Values estimated by a neural network for possibly hypothetical materials:

Tl₈Ti₃SrSe₁₁ (P4/mbm, tetragonal), 300 K | ML-r2SCAN+rVV10 | lattice thermal diffusivity 0.280 mm²/s
Bi₆BaN₈ (P3₁, trigonal), 300 K | ML-r2SCAN meta-GGA | lattice thermal diffusivity 0.82 mm²/s
GaAsSnO₆ (P4₂nm, tetragonal), 300 K | ML-r2SCAN+U | lattice thermal diffusivity 6.6 mm²/s
CaVF6 (P-1), at 300 K | ML-r2SCAN meta-GGA | lattice thermal diffusivity 0.65 mm²/s
TiPtNi₂O₆ (Fm3̄m, cubic), 300 K | ML-r2SCAN meta-GGA | lattice thermal diffusivity 4.5 mm²/s
KLi3Sc2In2O8 (P4mm), at 300 K | ML-r2SCAN meta-GGA | lattice thermal diffusivity 1.91 mm²/s
YMgGaO4 (Pnma), at 300 K | ML-r2SCAN meta-GGA | lattice thermal diffusivity 2.65 mm²/s
In₂Ba₃As₄ (Pnnm, orthorhombic), 300 K | ML-r2SCAN+rVV10 | lattice thermal diffusivity 1.36 mm²/s
ordered Cs₀.₇₅Rb₀.₂₅BiO₂ (P2/m, monoclinic), 300 K | ML-r2SCAN meta-GGA | lattice thermal diffusivity 0.56 mm²/s
Sn₂Sb₆Te₉ (R3̄m, rhombohedral), 300 K | ML-r2SCAN+rVV10 | lattice thermal diffusivity 0.85 mm²/s
Cs2PdS2 (Ibam), at 300 K | ML-r2SCAN+rVV10 | lattice thermal diffusivity 1.55 mm²/s
Tl2VGe2As2Se3 (P-1), at 300 K | ML-r2SCAN+rVV10 | lattice thermal diffusivity 0.45 mm²/s
V₂TlPO₈ (P1̄, triclinic), 300 K | ML-r2SCAN+rVV10 | lattice thermal diffusivity 0.55 mm²/s
ordered Ba₀.₅Sr₀.₅SO₄ (R3̄, rhombohedral), 300 K | ML-r2SCAN meta-GGA | lattice thermal diffusivity 0.68 mm²/s
Cr₃Rb₂GeNO₆ (Pca2₁, orthorhombic), 300 K | ML-r2SCAN meta-GGA | lattice thermal diffusivity 1.74 mm²/s
ordered InAs₀.₂P₀.₈ (P4̄m2, tetragonal), 300 K | ML-r2SCAN+rVV10 | lattice thermal diffusivity 23.8 mm²/s